Estimated by a model fitted to DFT

P4/nmm PaAs2(001) on Pnma CoB(210); estimated r²SCAN+rVV10; work of separation (WoS) 2.16 J/m^2
P63/mmc cobalt (10-11) with an Im-3m niobium (110) overlayer; estimated r²SCAN+rVV10; work of separation (WoS) 4.68 J/m^2